Estimated by a model fitted to DFT

{"compound": "bulk 2H-WSe2", "system": "N on Se's site next to interstitial C", "method": "ML-estimated HSE06", "binding energy (positive if they attract) (N_Se(-1) + C_i(+2) → N_Se–C_i(+1)) [eV]": 2.61}
{"compound": "c-BN", "system": "N interstitial paired with a vanadium interstitial", "method": "ML-estimated HSE06", "remark": "shallow levels aren't counted", "(-/0) thermodynamic transition level above the valence band edge [eV]": 5.55}